orthorhombic lithium scandium bismuth oxide (Li$_{8}$ScBi$_{7}$O$_{16}$) (Pbcm)
functional: ML-r2SCAN meta-GGA
enthalpy of formation: -1.78 eV/atom

Gd15Dy5Te28 (R-3m)
functional: ML-r2SCAN+rVV10
enthalpy of formation: -1.63 eV/atom